Estimates for ideal, clean interfaces

a film of hexagonal SrAs(101̄0) on rhombohedral RbDyO₂(0001) was studied in ML-predicted r2SCAN+rVV10, where its work of separation equals 0.31 J/m².
Within ML-predicted r2SCAN+rVV10, a Mo(110)/matlockite-type LaOBr(001) stack (remark: this method failed a lab check: a work of adhesion's change between two substrates) is found to have a work of separation of 0.61 J/m².
R-3 ZnSnF6(01-12) on R-3m NaHF2(11-20) was studied in ML-predicted r2SCAN+rVV10, where its work of separation equals 0.79 J/m².
Within ML-predicted r2SCAN+rVV10, Pnnm NiSb2(010) on Fm-3m ScB12(110) is found to have a work of separation of 2.11 J/m².
a film of bcc Cs(111) on trigonal Sb₂Te(0001) was studied in ML-predicted r2SCAN+rVV10, where its work of separation equals 0.67 J/m².
Within ML-predicted r2SCAN+rVV10, a film of hexagonal PtSn(101̄1) on rock-salt InTe(110) is found to have a work of separation of 1.53 J/m².
Within ML-predicted r2SCAN+rVV10, a film of fcc Ag(100) on bcc W(100) is found to have a work of separation of 2.92 J/m².
a film of trigonal PtSe₂(0001) on body-centered tetragonal In(101) was studied in ML-predicted r2SCAN+rVV10, where its work of separation equals 0.57 J/m².